Estimates for ideal, clean interfaces

When a Pd₇Se₄(010)/PtSn(101̄0) stack is calculated with estimated r2SCAN+rVV10, the work per unit area to separate the interface into two free surfaces is 2 J/m^2.
When the Ce(111)/Ta-terminated Ta₂B(001) (CuAl2 type) interface is calculated with estimated r2SCAN+rVV10 (remark: this method has passed no lab check, and failed one on pairs that react), the reversible work per unit area to separate the interface into two free surfaces is 3.13 J/m^2.